Learned estimates of DFT results for possibly hypothetical materials (not calculations).

Calculations on ordered ZnSn0.0625Si0.9375O3 (space group P1, No. 1) with ML-r2SCAN+U, without spin-orbit coupling, averaged at 300 K, over all directions yield a mean hole mass of 10.9 mₑ.

Calculations on the Al0.625In0.375P/In0.1875Al0.5Ga0.3125As heterojunction, coherently strained to (001)-oriented Al0.1875Ga0.8125Sb with ML-HSE06 + SOC (remark: this method failed a lab check) yield a hole barrier from the first layer into the second of -0.33 eV.

Calculations on FePaO4 (space group C2/m, No. 12) with ML-HSEsol yield an estimated band gap of 3.35 eV.

With ML-DFT (r2SCAN), we obtain for amorphous W76N24 (remark: a learned potential made the glass) a density of 16.48 g/cm³.

With an ML model of a dielectric-dependent hybrid + SOC, we obtain for CaSnO3/CaHf0.75Ge0.25O3 on Ba0.5Pb0.5Hf0.5Ti0.5O3(001) (remark: this method failed a lab check) a hole barrier from the first layer into the second of -0.37 eV.

With ML-DFT (r2SCAN), we obtain for Tl2Fe6Cu2Te3S3 (space group I-4m2) an estimated band gap of 0.03 eV.

With ML-DFT (r2SCAN), we obtain for Ba2PuTaO6 (space group C2/m) an energy of formation of -3.34 eV/atom.

Calculations on the As(0001)–monolayer phosphorene interface with ML-r2SCAN+rVV10 yield a unrelaxed work of separation of 0.31 J/m².